ML estimates for known or invented materials (not simulated directly):

We ran ML-r2SCAN+rVV10 on BaSrInNbO6 (F-43m) and found that its K0 is 165 GPa.